# Approximate values from a learned model (not first-principles results)

Compound & Symmetry & Theory & Result \\
\hline
Rb2As2S6 & Immm, orthorhombic & ML-r2SCAN+rVV10 & average phonon wavenumber 183 cm-1 \\
C4H7BrINO2 & Cc, monoclinic & ML-r2SCAN+rVV10 & single-crystal elastic constant C11 21 GPa \\